{"compound": "HfSiO4(110) on a Bi2Te3(0001) substrate, coincidence cell 2", "method": "ML-r²SCAN+rVV10 with HSE06 band edges", "band offset VBM(HfSiO4) − VBM(Bi2Te3) [eV]": -4.12}
{"compound": "CuCaLiS2", "space_group": "P3m1, trigonal", "system": "vacant S site", "method": "ML-r²SCAN+rVV10 with HSE06 band edges", "remark": "further charges may be stable", "transition level ε(1-/0) measured from the VBM [eV]": 2.60}